Estimates, from a fitted model

For each compound: ML-estimated a lattice parameter [Angstrom]; ML-estimated thermal conductivity [W/m·K]; ML-estimated Debye temperature θ_D [kelvin]; ML-estimated formation energy [eV/atom]
Ce0.1Yb0.9 [No. 225]: 8.1 1.25 120 -0.06
GaTlLa [No. 189]: 4.88 7.9 210 -0.56
SnCdGa5 [No. 123]: 4.81 39.7 190 -0.01
DySbPt [F-43m]: 6.5 3.17 250 -1.3
LaPd1.5408Ni0.1712As2 [I4/mmm]: 4.37 14.3 270 -1.0
TbCu6.2Al5.8 [No. 139]: 7.3 40.3 440 -0.34
Ni2NaS2 [No. 139]: 3.74 7.0 300 -0.68
Ba17Tb16Zn8Pt4O57 [I4/m]: 11.4 1.40 360 -3.0
Ba2Cr2F11Rb [No. 139]: 6.6 1.29 280 -3.5
Mg3ZnAg2 [Fd-3m]: 9.0 81 300 -0.17
LiIr2As3O12 [R-3c]: 8.8 3.96 370 -1.3
V2Ni2La [No. 139]: 5.35 7.6 230 -0.14
SrMn5Te6O24 [P-3]: 8.0 3.55 400 -1.6
LuCo4Al8 [I4/mmm]: 8.8 22.9 520 -0.50
Ti2AlC0.408N0.3842S0.0078 [No. 194]: 3.18 27.1 690 -0.9
Sr2FeSeO6 [Fm-3m]: 6.6 3.64 450 -2.2
Tb3Mg0.5Si0.9Sn0.1S7 [No. 173]: 10.1 0.97 300 -1.9
BrIn2NaTe3 [No. 225]: 9.4 0.52 140 -0.71
CsCrS2O8 [No. 147]: 5.63 2.68 330 -1.9